Estimates, from a fitted model

# ML-estimated elastic constant C11 [GPa]; ML-estimated highest phonon frequency [cm⁻¹]; ML-estimated Young's modulus [GPa]
SnS3 72, 441, 45.9
Cu0.41Co2.59O4 280, 682, 172
MgP2 76, 480, 68
Mn3S0.02Pd19.98P6 202, 350, 120
KCuBr3 22.6, 226, 18.4
Sc1.9Ta0.1N1.96O0.04 429, 533, 391
LuOs4P12 313, 519, 262
Ni0.08Cu2.35Cd0.47Ca0.12Al1.98Ge3O12 [Ia-3d] 297, 886, 225
KCl0.64Br0.36 38.3, 155, 22.1
Mo3Se6.1Te0.9 150, 355, 77
V0.03Nb0.97 244, 226, 88
CsMgF3 84, 460, 65
Ni0.81Cr0.19 [Fm-3m] 274, 273, 249
Co0.85Mn0.15 228, 288, 214
Ga0.99Mg0.01CO3 275, 1470, 151
AlSe (aluminum monoselenide) 102, 445, 45.1